Surrogate-model predictions

Q: What does surrogate r2SCAN give for Nb_int carrying total charge +5 in Sc2O3 (space group Ia-3) (bixbyite)?
A: The kinetic barrier to long-range diffusion is 2.39 eV.